Estimated by a model fitted to DFT

Ba on Mo's site next to interstitial Li in 2H-MoS2 (space group P63/mmc) was studied in ML-DFT-HSE06, where its binding energy Eb (positive means attraction) for (Ba(Mo)–Li(i))[-1] formed from Ba(Mo)[-2] + Li(i)[+1] equals 0.92 eV.

Within ML-predicted DFT-HSE06, a complex of a substitutional Be impurity at the Al site and an O vacancy in α-Al2O3 is found to have a binding energy Eb (positive means attraction) for (Be(Al)–V(O))[-1] formed from Be(Al)[-1] + V(O)[0] of 0.14 eV.

Within estimated DFT-HSE06, a complex of a substitutional Ag impurity at the Ga site and a F interstitial in beta-Ga2O3 is found to have a binding energy Eb (positive means attraction) for (Ag(Ga)–F(i))[-2] formed from Ag(Ga)[-1] + F(i)[-1] of 0.32 eV.

A complex of a Fe substitutional and a Ru substitutional in Ge was studied in surrogate DFT-HSE06, where its binding energy Eb (positive means attraction) for (Fe(Ge)–Ru(Ge))[+1] formed from Fe(Ge)[0] + Ru(Ge)[+1] equals 0.37 eV.

Within ML-estimated DFT-HSE06, a complex of a Be interstitial and a H interstitial in GaAs is found to have a binding energy Eb (positive means attraction) for Fermi level at the conduction band minimum of 1.23 eV.

A complex of a substitutional S impurity at the Si site and a Fe interstitial in 4H-SiC was studied in estimated DFT-HSE06, where its binding energy Eb (positive means attraction) for (S(Si)–Fe(i))[+2] formed from S(Si)[+1] + Fe(i)[+1] equals 0.32 eV.

Within surrogate DFT-HSE06, a complex of a substitutional Al impurity at the Zr site and a substitutional W impurity at the Hf site in monoclinic ordered Hf0.5Zr0.5O2 (space group Pc) (ordered alloy structure) is found to have a binding energy Eb (positive means attraction) for (Al(Zr)–W(Hf))[-2] formed from Al(Zr)[-1] + W(Hf)[-1] of -0.05 eV.

Within surrogate DFT-HSE06, a complex of a substitutional Mg impurity at the La site and a substitutional Ti impurity at the La site in hexagonal La2O3 (space group P-3m1) is found to have a binding energy Eb (positive means attraction) for (Mg(La)–Ti(La))[0] formed from Mg(La)[-1] + Ti(La)[+1] of 0.37 eV.

Cl on Si's site next to interstitial Fe in diamond cubic Si (space group Fd-3m) was studied in estimated DFT-HSE06, where its binding energy Eb (positive means attraction) for neutral pair from neutral constituents equals 1.17 eV.

Within ML-predicted DFT-HSE06, a complex of a substitutional F impurity at the O site and a C interstitial in wurtzite BeO is found to have a binding energy Eb (positive means attraction) for Fermi level in the middle of the gap of 1.05 eV.

Within ML-DFT-HSE06, a complex of a substitutional Y impurity at the Ga site and a Ga interstitial in GaN is found to have a binding energy Eb (positive means attraction) for (Y(Ga)–Ga(i))[-1] formed from Y(Ga)[0] + Ga(i)[+1] + 2 e⁻ of 0.54 eV.

A complex of a K interstitial and a vanadium interstitial in ZnO was studied in estimated DFT-HSE06, where its binding energy Eb (positive means attraction) for (K(i)–vanadium(i))[+4] formed from K(i)[+1] + vanadium(i)[+3] equals -1.17 eV.